Properties predicted by machine learning for possibly hypothetical materials (not first-principles results).

compound	space group	case	theory	remark	result
AlxGa1−xP (x = 0.6875)/AlxGa1−xAs (x = 0.3125) interface grown on GaAs(001)	-	-	ML-HSE06 with spin–orbit coupling	this method failed a lab check	hole barrier from the first layer into the second -0.5 eV
potassium in molybdenum at 900 K	-	-	ML-r2SCAN meta-GGA	-	free energy of segregation to grain boundaries -2.2 eV
Cd0.25Mg0.75S0.1875Se0.8125/HgxMg1−xSe (x = 0.25) interface grown on GaSb(110)	-	-	ML-HSE06 with spin–orbit coupling	this method failed a lab check	hole barrier from the first layer into the second -0.3 eV
Co2SnGe	No. 187	-	ML-r2SCAN meta-GGA	-	predicted band gap 0.0 eV
interface between Al(001) and SrO(110) (rock salt structure)	-	-	ML-r²SCAN+rVV10	this method failed a lab check	work of separation 1.6 J/m²
Cu2HfMg3	C2/m	Cu and Hf on each other's sites, charge: 0	ML-r2SCAN meta-GGA	-	energy to exchange two nearby atoms 1.3 eV
Hf6MnCuRh7	No. 69	(111) facet	ML-r2SCAN meta-GGA	-	work function 3.9 eV
RaTc2O6	No. 162	neutral Ra-site vacancy, at the Ra-rich extreme	ML-r2SCAN meta-GGA	-	formation energy 7.1 eV